Crystal, Method, Result
In0.4375Ga0.5625As0.5625P0.4375/In0.5Al0.1875Ga0.3125As on AlAs0.5Sb0.5(001), ML-HSE06 + spin-orbit coupling, estimated Eg(In0.5Al0.1875Ga0.3125As) 0.9 eV
Ga0.875In0.125Sb–Zn0.1875Cd0.3125Mg0.5Se heterointerface on InP(001), ML-HSE06 + spin-orbit coupling, estimated Eg(Zn0.1875Cd0.3125Mg0.5Se) 2.5 eV